These calculated values have been blurred a little, so none is exact

approximate HSE06 gives a single La atom replacing Al and one Ca atom in place of a host Al atom on neighbouring sites in alpha-Al2O3 (space group R-3c) (remark: the host may rearrange around Ca_Al–La_Al(+1)) a transition level below conduction band (+2/+1) of 8.22 eV. approximate HSE06 predicts that F on O's site next to a vacancy of O in monoclinic HfO2 has an energy of the +1/0 transition below the conduction band bottom of 0.42 eV. approximate HSE06 predicts that B at a site normally held by Si with B at a site normally held by Si as its nearest neighbour in Si2N2O (space group Cmc21) (remark: the host may rearrange around B_Si–B_Si(+1); the host may rearrange around B_Si–B_Si(0)) has a ε(+1/0) measured down from the conduction band edge of 5.19 eV. approximate HSE06 predicts that the 1NN complex of Na occupying one Zn site with substitutional N on the O site in wurtzite ZnO (remark: at or just beyond a band edge in HSE06) has a -1/-2 transition level relative to the CBM (downward) of -0.01 eV. approximate HSE06 gives the Ga-on-Zr substitution and a single Ge atom replacing Zr on neighbouring sites in m-ZrO2 a E_C − ε(-1/-3) of 1.41 eV. approximate HSE06 gives Cu on Ga's site next to Sn on Ga's site in zinc-blende GaAs (space group F-43m) a ε(0/-1) measured down from the conduction band edge of 1.12 eV. approximate HSE06 gives a complex of a Zn atom occupying a Ga site and a vacant As site in CuAu-I ordered InGaAs2 (an ordered alloy) a transition level below conduction band (+2/0) of 0.48 eV. approximate HSE06 gives the 1NN complex of La on the Zr sublattice with substitutional N on the O site in zircon-type ZrSiO4 (remark: La_Zr–N_O(+4) may not be converged; La_Zr–N_O(+3) may not be converged; the host may rearrange around La_Zr–N_O(+3); the host may rearrange around La_Zr–N_O(+4)) a +4/+3 thermodynamic level below the CBM of 5.43 eV. approximate HSE06 gives a N atom at an interstitial site beside C at a Ga site in hexagonal GaN a depth of the +3/+2 level below the CBM of 2.17 eV.